Machine-learning estimates, not calculations

ML-estimated hybrid DFT (HSE06) gives a pair made of the Ni interstitial and the O vacancy (Niᵢ–V_O) in baddeleyite-type hafnium(IV) oxide a binding energy of the complex (positive means attraction) for V_O⁰ + Niᵢ⁰ ⇌ (V_O-Niᵢ)⁰ of 1.09 eV.

ML-estimated hybrid DFT (HSE06) predicts that a pair made of the Co interstitial and a Sb-on-C substitution (Coᵢ–Sb_C) in zinc-blende carborundum has a binding energy of the complex (positive means attraction) for neutral pair from neutral constituents of -0.36 eV.